MgBe$_{3}$Te$_{4}$(102) in I-42m
functional: ML-r2SCAN meta-GGA
surface energy γ: 0.38 J m-2

Ca$_{3}$Ti$_{12}$ZnCuSn$_{3}$(310) in C2/m
functional: ML-r2SCAN meta-GGA
surface energy γ: 1.40 J m-2

Ta$_{2}$FeAg$_{2}$Te$_{9}$(001) in Cmce
functional: ML-r2SCAN meta-GGA
surface energy γ: 0.11 J m-2

Li$_{6}$Sn$_{3}$GeOF$_{20}$(100) in P2$_{1}$/c
functional: ML-r2SCAN+rVV10
surface energy γ: 0.37 J m-2

LiAgGa$_{2}$O$_{4}$(01-12) in P-3m1
functional: ML-r2SCAN meta-GGA
surface energy γ: 0.88 J m-2

TiWRu$_{2}$(211) in Fm-3m
functional: ML-r2SCAN meta-GGA
surface energy γ: 2.42 J m-2

Ba$_{3}$CdSb$_{2}$(0001) in P-3m1
functional: ML-r2SCAN meta-GGA
surface energy γ: 0.42 J m-2

NbS in I41md, (110) surface
functional: ML-r2SCAN+rVV10
surface energy γ: 1.43 J m-2

Na$_{6}$CaBr$_{8}$(111) in Fm-3m
functional: ML-r2SCAN+rVV10
surface energy γ: 0.33 J m-2

Ta$_{3}$Si(110) in Pm-3n
functional: ML-r2SCAN+rVV10
surface energy γ: 2.68 J m-2

MoTcB$_{4}$(101) in Pmmn
functional: ML-r2SCAN meta-GGA
surface energy γ: 3.18 J m-2

Pd$_{2}$BiS(10-10) in P-6m2
functional: ML-r2SCAN meta-GGA
surface energy γ: 0.62 J m-2

Ag$_{4}$Te$_{2}$Se(11-2) in C2/m
functional: ML-r2SCAN+rVV10
surface energy γ: 0.38 J m-2

TaNb$_{2}$N$_{3}$(10-10) in P-6m2
functional: ML-r2SCAN meta-GGA
surface energy γ: 2.90 J m-2

Y$_{2}$Mo$_{3}$Zn$_{8}$Al$_{6}$(0001) in R-3m
functional: ML-r2SCAN meta-GGA
surface energy γ: 1.66 J m-2

Ca2CeO4 in Pbam, (120) surface
functional: ML-r2SCAN meta-GGA
surface energy γ: 0.99 J m-2